Output of a DFT surrogate (not calculations)

Task: estimate the ML-PBEsol+U result for orthorhombic BaSr4Cu2O11 (Pmmn) (remark: without LO-TO splitting).
Answer: maximum zone-center phonon frequency (no LO-TO splitting) 863 cm⁻¹

Task: estimate the ML-DFT-r2SCAN result for the (001) tetragonal Cu4Ni5 surface (P4/mmm).
Answer: γ_surf 2.07 J m-2

Task: estimate the ML-r²SCAN+U result for monoclinic CuAlCrO4 (C2/c).
Answer: high-frequency relative permittivity 4.86

Q: What does an ML model of a dielectric-dependent hybrid + spin-orbit coupling give for the interface of potassium tantalate with lanthanum scandate (substrate: KNbO3(001)) (remark: this method failed a lab check)?
A: The conduction band lineup (LaScO3 measured from KTaO3) is 2.59 eV.

Task: estimate the ML model of a dielectric-dependent hybrid + spin-orbit coupling result for the interface of SrSn0.25Zr0.75O3 with Ca0.5Ba0.5HfO3 (substrate: LaAl0.25Sc0.75O3(001)) (remark: this method failed a lab check).
Answer: valence band lineup (SrZr0.75Sn0.25O3 measured from Ba0.5Ca0.5HfO3) -0.07 eV

Task: estimate the ML-r²SCAN+rVV10 with HSE06 band edges result for Im-3m W(110) on P3121 BaZnO2(10-10) (remark: this method failed a lab check).
Answer: Schottky barrier to the conduction band 1.14 eV

Q: What does ML-r²SCAN with HSE06's shift give for amorphous In25Si10Se65 (remark: a learned potential made the glass; this method failed a lab check)?
A: The predicted E_Tauc is 1.60 eV.

Task: estimate the ML-DFT-HSE06 result for cubic NaGa5Se8 (F-43m).
Answer: predicted energy gap 0.46 eV

Task: estimate the ML-r²SCAN with HSE06's shift result for amorphous lanthanum-zirconium-phosphorus (28 at.% La, 7 at.% Zr and 65 at.% P) (remark: a learned potential made the glass; this method failed a lab check).
Answer: predicted E_Tauc 2.09 eV

Q: What does ML-HSE06 + spin-orbit coupling give for the interface of Ge0.625Si0.375 with AlP0.625As0.375 (substrate: GaAs(110)) (remark: this method failed a lab check)?
A: The conduction band lineup (AlAs0.375P0.625 measured from Si0.375Ge0.625) is -0.10 eV.

Q: What does an ML model of the study of adsorption in HSE06+D4 (starting from r²SCAN's structures) give for the (100) orthorhombic ScTiN surface (Cmmm)?
A: The HSE06-D4 adsorption energy of OH is -2.94 eV.

Q: What does ML-DFT-HSE06 give for tetragonal ZnGa(PO4)(SeO4) (I-4m2)?
A: The predicted energy gap is 4.83 eV.

Q: What does ML-DFT-r2SCAN give for tetragonal KBa2VO5 (I4/mcm)?
A: The ΔE_f is -2.78 eV per atom.

Task: estimate the ML-DFT-r2SCAN result for monoclinic Mo3Al2Sn4 (C2).
Answer: intrinsic resistivity at 300 K 100 micro-ohm cm

Q: What does ML-DFT-r2SCAN give for the H_N–N_H double antisite in monoclinic Ba22H27C11N3O12 (Cm) (charge: 0)?
A: The site-exchange energy for two neighboring atoms is 0.33 eV.

Task: estimate the ML-r²SCAN+rVV10 result for Pbcn FeAl3Si2(001) on Pm-3m LaAlO3(110) (remark: this method failed a lab check).
Answer: work of separation W_sep 1.85 J m-2